# Estimates from a network trained on simulations for possibly hypothetical materials

We ran ML-r2SCAN+rVV10 on Sn2MoO7 (space group P21/c) and found that its electron band mass is 1.24 mₑ.
When GaF₃(011̄2)/InGaAs₂(100) [zincblende (110)] is calculated with ML-r2SCAN+rVV10 with HSE06 band edges, the valence band offset Ev(GaF₃) − Ev(InGaAs₂) is -6.19 eV.
We ran ML-r2SCAN+rVV10 on the (0001) surface of Rb2PrLaO4 (space group P-3m1) (remark: 4f levels left out) and found that its ionization potential is 1.80 eV.
We ran ML-DFT-r2SCAN on Sn₂LiNaN₂ (space group Pmc2₁, #26) (calculated at 300 K) and found that its isotopically pure lattice thermal conductivity is 6.7 W/(m·K).
We ran ML-r2SCAN+rVV10 with HSE06 band edges on P63/mmc Ru(10-11) on F-43m AlAs(110) (remark: this method failed a lab check) and found that its n-type Schottky barrier is 0.64 eV.
When Sr on Ag's site in AgMgTlSe3 (space group Cm) is calculated with ML-r2SCAN+rVV10 with HSE06 band edges (remark: further charges may be stable), the (+/0) charge transition level above the VBM is 0.69 eV.
When the NiAl/c-BN(001) interface is calculated with ML-DFT-r2SCAN, the interfacial energy σ is 3.82 J/m2.
When Co migration by the interstitial mechanism in ErCoGa5 (space group P4/mmm) (path: the easiest) is calculated with ML-r2SCAN on a learned potential's paths, the migration energy barrier is 1.00 eV.
When SnCoLa₂ (space group P2₁/m, #11) is calculated with ML-DFT-r2SCAN, the predicted band gap Eg is 0.00 eV.
We ran ML-r2SCAN+U and HSE06 on V₂BF₁₀ (space group C2/c, #15) and found that its static dielectric constant κ is 4.97.
When SrSi₂S₅ (space group I4̄2d, #122) is calculated with ML-r2SCAN and r2SCAN+rVV10, the electronic dielectric constant is 4.60.
We ran ML-HSE06+SOC on the In₀.₁₈₇₅Al₀.₈₁₂₅N/Al₀.₀₆₂₅Ga₀.₉₃₇₅N heterojunction, strained to Al₀.₅Ga₀.₅N (101̄0) (remark: this method failed a lab check) and found that its valence band offset Ev(In₀.₁₈₇₅Al₀.₈₁₂₅N) − Ev(Al₀.₀₆₂₅Ga₀.₉₃₇₅N) is -0.31 eV.
When Y8Al4Ge3S21 (space group P-3m1) is calculated with ML-GW (G0W0@r2SCAN), the predicted band gap Eg is 2.57 eV.
We ran ML-DFT-r2SCAN on SnCs₂Fr₂GeS₄ (space group P1, #1) and found that its electron band mass is 1.16 mₑ.
We ran ML-DFT-HSE06 on the (001) surface plane of Fe₈K₅Te₁₀ (space group P2₁2₁2₁, #19) (from the bulk band edges) and found that its ionization potential is 4.12 eV.
When the PtAl₂/AlGaN₂(101̄0) interface is calculated with ML-r2SCAN with HSE06 band edges (remark: this method failed a lab check), the n-type Schottky barrier is 1.92 eV.